Machine-learning estimates, not calculations

- polar orthorhombic HfO2, F_i-N_i complex: ML-estimated HSE06 reaction energy gain for F_i(0) + N_i(+3) → F_i–N_i(+3) 0.94 eV
- HfZrO4 (Pc), Ga at a site normally held by O as a nearest neighbour of Ti at a site normally held by Hf, an ordered alloy: ML-HSE06 (remark: shallow levels aren't counted) charge transition level (-4/-5) below the conduction band minimum 0.01 eV